# Neural-network predictions for materials that may not exist

ML-r²SCAN+rVV10 with HSE06 band edges run on anticotunnite Cs2S(100)/cubic PbS(100) finished: valence offset (film less substrate) = -0.13 eV
ML-r²SCAN+rVV10 with HSE06 band edges run on orthorhombic InS(010)/hexagonal PrBr3(10-10) (remark: 4f levels left out) finished: valence offset (film less substrate) = 1.02 eV
ML-r²SCAN+rVV10 with HSE06 band edges run on rhombohedral CuInO2(01-12)/hexagonal BN(0001) finished: valence offset (film less substrate) = 1.37 eV
ML-r²SCAN+rVV10 with HSE06 band edges run on R3m GeTe(11-20) on P21/c SrNb2O6(010) finished: valence offset (film less substrate) = 3.91 eV
ML-r²SCAN+rVV10 with HSE06 band edges run on rhombohedral SmSI(0001)/trigonal Pr2O3(01-11), fit 2 (remark: 4f levels left out) finished: valence offset (film less substrate) = -0.58 eV
ML-r²SCAN+rVV10 with HSE06 band edges run on distorted antiperovskite Ca3AsN(110)/tetragonal BaTiO3(100) finished: valence offset (film less substrate) = 3.04 eV
ML-r²SCAN+rVV10 with HSE06 band edges run on benitoite-type BaTiSi3O9(0001)/trigonal Hf2N2S(0001) finished: valence offset (film less substrate) = -2.47 eV
ML-r²SCAN+rVV10 with HSE06 band edges run on Ia-3 In2O3(100) on 4H SiC(11-20) finished: valence offset (film less substrate) = -1.69 eV